Rh2AlSi2 [P-3m1]
functional: ML-r²SCAN
Drude plasma frequency: 5.18 eV

CsTlHgS2 [Pm]
functional: ML-r²SCAN
remark: without LO-TO splitting
highest-frequency Γ mode without LO–TO splitting: 292 cm⁻¹

Ba8Hf3Sb4O24 [Ima2]
functional: ML-r²SCAN
E_form: -2.89 eV/atom

(110)-oriented CaSiAs2 surface [I-42d]
functional: ML-r2SCAN+rVV10
IP: 4.49 eV

ScCo2RhB [P4/mmm], interchange of one Rh atom and one Sc atom, charge: 0
functional: ML-r²SCAN
defect formation energy E_form of a closely spaced antisite pair: 3.33 eV

junction between AlAs0.875P0.125 and In0.3125Al0.5625Ga0.125As grown on AlAs(001)
functional: ML-HSE06 + spin-orbit coupling
remark: this method failed a lab check
electron barrier from AlAs0.875P0.125 into In0.3125Al0.5625Ga0.125As: 0.17 eV

(10-10)-oriented SrSc3Te4 surface [P3m1]
functional: ML-r2SCAN+rVV10
WF: 3.45 eV

(1-11)-oriented Ba2Sr2Gd2Zr3Bi2O19 surface [P-1], from the bulk band edges
functional: ML-HSE06
IP: 6.63 eV